Note: every value here is a machine-learned estimate of the named method's result; none was calculated or measured. Some random noise has been added.

[surrogate HSE06 hybrid DFT] The complex binding energy (neutral defects, isolated defects minus complex) for an interstitial chlorine atom next to an interstitial nickel atom (Cl_i–Ni_i) in alpha-aluminum oxide is 5.3 eV.
We consider Mn on Ga's site next to interstitial Pt in wurtzite GaN (P63mc), for which the surrogate HSE06 hybrid DFT binding energy (neutral defects, energy cost of separating the pair) is 1.3 eV.
When substitutional H on the Mo site with Ni substituting for Te as its nearest neighbour in ML MoTe<sub>2</sub> (remark: all defects neutral) is treated with surrogate HSE06 hybrid DFT, the pairwise binding energy is 2.3 eV.
For the Zr_i-Y_Ti associate in anatase titanium dioxide, the surrogate HSE06 hybrid DFT complex binding energy for neutral pair from neutral constituents (positive if bound) is 4.08 eV.
System: the Co_{Ga}-Si_{P} associate in zinc blende gallium phosphide (No. 216); functional: surrogate HSE06 hybrid DFT; pair binding energy (positive = bound) for neutral defects: 0.4 eV.
At the surrogate HSE06 hybrid DFT level, the binding energy of the complex (positive means attraction) for neutral defects for a sodium–arsenic defect pair (Na$_{Zn}$–As$_{Zn}$) in wurtzite zinc monoxide (P6$_3$mc) is 2.9 eV.
